Estimates, from a fitted model

Table. ML-estimated enthalpy of formation ΔH_f [eV/atom].
Ta9PO25 is -3.01
K3TiF7 is -3.35
SiFeAg2S4 is -0.56
Li2Ca2MoP4 is -0.89
AlSn2 (I4/mmm) is -0.04
SrS6Br2H12 is -0.51
Yb3Au2 is -0.72
YbMn4Ge8 is -0.24
RbNa4NdS4 is -1.60
Ti2Cu3Ge is -0.34
Cs2SeO3 is -1.67
Ag12F4O13 is -0.31
PrMg2ZnN3 is -0.98
CsDy2GeSbO8 is -2.73
SrPt3 is -0.58
Os0.75Ru0.25B2 is -0.26